Surrogate-model predictions

The In-on-C substitution as a nearest neighbour of Mg substituting for C in C in Fd-3m was studied in ML-estimated HSE06, where its binding energy evaluated at the conduction band's bottom equals 0.12 eV.
Within ML-HSE06, a complex of Be in place of one Si atom and S at a Si site in silicon is found to have a binding energy (positive if they attract) (Be_Si(-2) + S_Si(+2) → Be_Si–S_Si(0)) of 2.2 eV.
The Sc interstitial in charge state +1 in polar orthorhombic HfO2 was studied in ML-estimated r2SCAN, where its kinetic barrier to long-range diffusion equals 2.32 eV.
Within ML-predicted HSE06, Fe on Si's site next to Pd on Si's site in 3C-SiC is found to have a fixed-charge binding energy (q = -2) of 0.15 eV.
Be at a site normally held by La and Ge occupying one La site on neighbouring sites in rhombohedral LaAlO3 was studied in ML-estimated HSE06, where its fixed-charge binding energy (q = -4) equals 0.3 eV.
W hopping via vacancies in GaN in P63mc (wurtzite, on Ga's site, paired with a vacancy of Ga, charge -2) was studied in surrogate r2SCAN, where its migration enthalpy equals 2.73 eV.
The O_i defect with B at a site normally held by Zr as its nearest neighbour in monoclinic ZrO2 was studied in ML-predicted HSE06, where its binding energy for E_F pinned at mid-gap equals 0.44 eV.
Within estimated HSE06, a nearest-neighbor pair of a gallium vacancy and substitutional niobium on the gallium sublattice in β-Ga2O3 in C2/m is found to have a binding energy associated with Nb_Ga(+2) + v_Ga(0) → Nb_Ga–v_Ga(+2) of 0.82 eV.
Within estimated HSE06, the Mn_i defect directly beside Mg substituting for Si in beta-Si3N4 is found to have a defect-pair binding energy for Mg_Si(-2) + Mn_i(0) → Mg_Si–Mn_i(-2) of 0.45 eV.
A nearest-neighbor pair of Ta on the Al site and Cl at an O site in α-Al2O3 was studied in estimated HSE06 (remark: shallow levels aren't counted), where its thermodynamic +2/+1 level above the valence band equals 5.14 eV.
Within ML-estimated HSE06, a single Lu atom replacing Al immediately neighbouring C at a site normally held by N in wurtzite AlN (remark: shallow levels aren't counted) is found to have a thermodynamic charge transition level (+4/+3) from the valence band of 0.36 eV.
A complex of La in place of one Hf atom and Sb substituting for Zr in Hf0.5Zr0.5O2 in hafnia's polar orthorhombic form, with Hf and Zr in alternate (001) planes was studied in ML-HSE06, where its complex binding energy, La_Hf(-1) + Sb_Zr(+1) → La_Hf–Sb_Zr(0) equals 0.32 eV.
Within surrogate HSE06, Na occupying one Si site in the first coordination shell of the O vacancy in α-quartz SiO2 in P3221 is found to have an energy lowering upon pairing, Na_Si(-1) + v_O(0) → Na_Si–v_O(-1) of 5.06 eV.
Within ML-estimated HSE06, the N_i defect and B on the Zn sublattice on neighbouring sites in zinc-blende ZnSe is found to have a complex binding energy, B_Zn(+1) + N_i(0) → B_Zn–N_i(+1) of 0.81 eV.
Within estimated HSE06, a complex of Zr replacing an In atom and a F atom at an interstitial site in zinc-blende InP in F-43m (remark: shallow levels aren't counted) is found to have a transition level above valence band (+2/0) of 0.05 eV.